Machine-learning estimates, not calculations

crystal & method & remark & work of interfacial separation [J m⁻²] \\
\hline
cubic ZrRu(100) covered by cubic Pd$_{13}$Te$_3$(100) & ML-predicted r2SCAN+rVV10 & - & 5.06 \\
hexagonal ZrNi$_3$(0001) covered by L12 NbRh$_3$(100) & ML-predicted r2SCAN+rVV10 & - & 4.59 \\
rhombohedral TlErS$_2$(0001) covered by cubic GaAs(111)B & ML-predicted r2SCAN+rVV10 & - & 0.38 \\
orthorhombic MoP$_2$(111) covered by cubic TiRu(110) & ML-predicted r2SCAN+rVV10 & - & 3.93 \\
Fm-3m Yb(110) on P63mc CdSe(11-20) & ML-predicted r2SCAN+rVV10 & this method failed a lab check: work of separation & 1.72 \\
tetragonal CdGeAs$_2$(101) covered by cubic KCl(100) & ML-predicted r2SCAN+rVV10 & - & 0.23 \\
body-centered tetragonal In(001) covered by WC-type ZrTe(11-20) & ML-predicted r2SCAN+rVV10 & - & 1.32 \\
tetragonal TiAl(110) covered by monoclinic CuAl(10-1) & ML-predicted r2SCAN+rVV10 & - & 3.13 \\